Approximate values: calculated results with some random noise added.

Applied to migration of the Ti interstitial in ordered ferroelectric Hf$_{0.5}$Zr$_{0.5}$O$_{2}$ (+2 charge state, unpaired electrons: 2) (remark: r2SCAN's barrier changed by +0.37 eV from the smaller supercell to the larger, so it may not be converged in the cell's size; If the spin changes on the way, to 0 unpaired electrons, the barrier in r2SCAN could be as low as 2.49 eV; If the spin changes on the way, to 0 unpaired electrons, the barrier in HSE06 could be as low as 2.69 eV), approximate r2SCAN gives the upper bound on the migration barrier (within the (0 1 0) plane) as about 2.7 eV.
For the upper bound on the migration barrier (in all three dimensions) of migration of the Ta interstitial in corundum Al$_{2}$O$_{3}$ (+2 charge state, unpaired electrons: 1), approximate r2SCAN yields 2.92 eV.
When migration of the vanadium interstitial in monoclinic O$_{2}$Zr (+2 charge state, unpaired electrons: 3) is treated with approximate r2SCAN, the upper bound on the migration barrier (in all three dimensions) is about 2.6 eV.
Based on approximate r2SCAN, the upper bound on the migration barrier (in all three dimensions) for migration of the S interstitial in orthorhombic F$_{3}$Y (+2 charge state) is estimated at about 1.11 eV.
Estimated upper bound on the migration barrier (in all three dimensions) for O-vacancy-assisted migration of O-site C in zircon-type HfO$_{4}$Si (neutral) (remark: In r2SCAN a form with the empty site further from the guest, or the host further rearranged, lies up to 0.8 eV below the lowest compact form) (approximate r2SCAN): about 2.11 eV.
The predicted upper bound on the migration barrier (in all three dimensions) for migration of the Sb interstitial in orthorhombic F$_{3}$Y (-1 charge state) (remark: The r2SCAN search in 64 sites also met a path whose top is at only about 0.5 eV; The lowest form's or the saddle's largest moves, in the smaller cell and then in HSE06, add up to over 0.8 Å, so HSE06's value is less sure), using approximate r2SCAN, is 0.9 eV.
For the upper bound on the migration barrier (in all three dimensions) for migration of the Mn interstitial in monoclinic O$_{2}$Zr (+2 charge state, unpaired electrons: 3) (remark: If the spin changes on the way, to 5 unpaired electrons, the barrier in r2SCAN could be as low as 2.84 eV; If the spin changes on the way, to 5 unpaired electrons, the barrier in HSE06 could be as low as 2.46 eV), the approximate r2SCAN value is about 3.20 eV.
Within approximate r2SCAN, the upper bound on the migration barrier (in all three dimensions) for migration of the Ag interstitial in monoclinic HfO$_{2}$ (+2 charge state, unpaired electrons: 1) comes to about 3.10 eV.
The approximate r2SCAN upper bound on the migration barrier (in all three dimensions) for H migration by the interstitial mechanism in HfZrO4 (Pc, ordered ferroelectric, charge -1) is about 2.5 eV.
Property: upper bound on the migration barrier (within the (0 1 0) plane); system: Ta migration by the interstitial mechanism in ZrO2 (P21/c, monoclinic, charge +5) (remark: The lowest form's or the saddle's largest moves, in the smaller cell and then in HSE06, add up to over 0.8 Å, so HSE06's value is less sure); approximate r2SCAN value: about 2.11 eV.
For a system consisting of migration of the N interstitial in rhombohedral LiO$_{3}$Ta (+3 charge state), the approximate r2SCAN upper bound on the migration barrier (in all three dimensions) is 1.15 eV.
Approximate r2SCAN upper bound on the migration barrier (in all three dimensions) for Au migration by the interstitial mechanism in HfZrO4 (Pc, ordered ferroelectric, charge -1) (remark: In r2SCAN a form with the displaced host atom further from the guest, or the host further rearranged, lies up to 0.1 eV below the lowest compact form): 2.43 eV.
The table lists the approximate r2SCAN upper bound on the migration barrier (within the (0 1 0) plane) for migration of the Pt interstitial in ordered ferroelectric Hf$_{0.5}$Zr$_{0.5}$O$_{2}$ (neutral) as about 1.30 eV.
Q: What is the approximate r2SCAN upper bound on the migration barrier (in all three dimensions) for migration of the Mn interstitial in β-Ga$_{2}$O$_{3}$ (+3 charge state, unpaired electrons: 4)? A: about 0.79 eV.
The approximate r2SCAN result for the upper bound on the migration barrier (in all three dimensions) of migration of the Pt interstitial in hexagonal La$_{2}$O$_{3}$ (neutral) is about 2.01 eV.
We report the approximate r2SCAN upper bound on the migration barrier (in all three dimensions) for migration of the Ni interstitial in rhombohedral AlLaO$_{3}$ (+2 charge state) (remark: At the highest saddle the closed shell isn't the lowest electronic state; If the spin changes on the way, to 2 unpaired electrons, the barrier in r2SCAN could be as low as 2.36 eV; If the spin changes on the way, to 2 unpaired electrons, the barrier in HSE06 could be as low as 2.08 eV) as about 2.88 eV.
At the approximate r2SCAN level, the upper bound on the migration barrier (within the (0 1 0) plane) for migration of the Au interstitial in ordered ferroelectric Hf$_{0.5}$Zr$_{0.5}$O$_{2}$ (-1 charge state) (remark: In r2SCAN a form with the displaced host atom further from the guest, or the host further rearranged, lies up to 0.1 eV below the lowest compact form) is 1.6 eV.
